Estimated by a model fitted to DFT

Crystal, Theory, Remark, Result
Au (111) with a CoGa3 (111) overlayer, ML-r²SCAN+rVV10, -, ideal work of separation (W_sep) 2.3 J/m^2
CaMg2Bi2 (0001) with a Ta (111) overlayer, ML-r²SCAN+rVV10, this method failed a lab check: work of separation, ideal work of separation (W_sep) 2.6 J/m^2
Fd-3m MgCu2(111) on Cmc21 Ag5SbS4(110), ML-r²SCAN+rVV10, this method failed a lab check: work of separation, ideal work of separation (W_sep) 1.9 J/m^2
I4/mmm Pt2Si(112) on Fm-3m Pt(110), ML-r²SCAN+rVV10, -, ideal work of separation (W_sep) 4.2 J/m^2
Fm-3m Yb(111) on Fm-3m NaF(100), ML-r²SCAN+rVV10, this method failed a lab check: work of separation, ideal work of separation (W_sep) 0.4 J/m^2
AlSb (100) with a PtGe2 (110) overlayer, ML-r²SCAN+rVV10, this method failed a lab check: work of separation, ideal work of separation (W_sep) 1.3 J/m^2
Ba2OTe (001) with a CsO (010) overlayer, ML-r²SCAN+rVV10, -, ideal work of separation (W_sep) 0.4 J/m^2
MgF2 (110) with a RuAl (110) overlayer, ML-r²SCAN+rVV10, this method failed a lab check: work of separation, ideal work of separation (W_sep) 0.7 J/m^2
rhombohedral LaAlO3 (11-20) with a Sr3BiN (110) overlayer, ML-r²SCAN+rVV10, -, ideal work of separation (W_sep) 1.1 J/m^2
MnIr (101) with a Dy (0001) overlayer, ML-r²SCAN+rVV10, -, ideal work of separation (W_sep) 3.6 J/m^2
Rb2P3 (111) with an AlB2 (10-12) overlayer, ML-r²SCAN+rVV10, this method failed a lab check: work of separation, ideal work of separation (W_sep) 0.8 J/m^2
Al(111) on Si-ended W5Si3(110) (W5Si3 structure), ML-r²SCAN+rVV10, "this method has passed no lab check, and failed one on pairs that react", separation work 2.1 J/m^2
FeAs2 (101) with a XeF3 (11-1) overlayer, ML-r²SCAN+rVV10, -, ideal work of separation (W_sep) 2.7 J/m^2
Pd3P2S8 (0001) with a Ti2N (110) overlayer, ML-r²SCAN+rVV10, this method failed a lab check: work of separation, ideal work of separation (W_sep) 4 J/m^2
P-6m2 MoP(10-11) on I41/amd ScVO4(100), ML-r²SCAN+rVV10, this method failed a lab check: work of separation, ideal work of separation (W_sep) 1.1 J/m^2
ZnPdF6 (0001) with a FePt (101) overlayer, ML-r²SCAN+rVV10, this method failed a lab check: work of separation, ideal work of separation (W_sep) 2.3 J/m^2